Estimates for ideal, clean interfaces

- I4/mmm Mn2Au(103) on Pm-3m YZn(100): surrogate r²SCAN+rVV10 work of separation 2.61 J/m²